Within ML-r²SCAN+rVV10, amorphous Sb14Ag18As17Se51 (remark: a learned potential made the glass) is found to have a tensile modulus of 25.0 GPa.
Within an ML model of the study of a defect (r²SCAN, against HSE06's band edges), Na at an interstitial site (Na$_{\mathrm{i}}$) in tetragonal Ga$_2$SiSe [I$\bar{4}$2d] (remark: further charges may be stable) is found to have an energy of formation of the defect with the Fermi energy at the gap centre, in the growth limit that favours it of 1.78 eV.
monoclinic La$_4$SbAs$_2$N [P2/m] was studied in ML-r²SCAN+rVV10, where its bulk elastic modulus equals 69 GPa.
YAs on ZnSe(110) was studied in ML-r²SCAN, where its interface energy equals -0.36 J m-2.
A neutral Nd vacancy (V$_{\mathrm{Nd}}$) in tetragonal NdScSi [I4/mmm] (at the Nd-rich extreme) was studied in ML-r²SCAN, where its E$_{form}$ equals 3.42 eV.
Within ML-r²SCAN+rVV10, tetragonal Hf$_3$Ge$_2$(100)/orthorhombic Si$_2$CN$_4$(100) (remark: this method failed a lab check) is found to have a work of separation of 2.26 J m-2.
Within ML-r²SCAN, tetragonal YZrRu$_2$ (100) [P4/mmm] is found to have an E$_{vac}$ − E$_F$ of 3.43 eV.
glassy W$_{28}$Se$_{69}$Zr$_3$ was studied in ML-r²SCAN with HSE06's shift (remark: a learned potential made the glass; this method failed a lab check), where its estimated Tauc optical gap equals 1.84 eV.
Within ML-r²SCAN with HSE06 band edges, Ge substituting for As (Ge$_{\mathrm{As}}$) in monoclinic Ti$_2$Ir$_2$BiAs [Pm] (under the most favorable growth conditions for the defect) (remark: further charges may be stable) is found to have a defect formation energy at mid-gap of -0.43 eV.
monoclinic Mg$_2$NpVO$_6$ [P2$_1$/c] was studied in ML-r²SCAN, where its average electron effective mass equals 5.2 m_e.
Within ML-r²SCAN, tetragonal ordered TiFe$_2$Sn$_{0.5}$Ge$_{0.5}$ (001) [P4/mmm] is found to have a surface energy σ of 2.05 J m-2.
a Sc$_2$Pt/GaN(10$\bar{1}$0) Schottky junction was studied in ML-r²SCAN with HSE06 band edges (remark: this method failed a lab check), where its n-type Schottky barrier height equals 0.81 eV.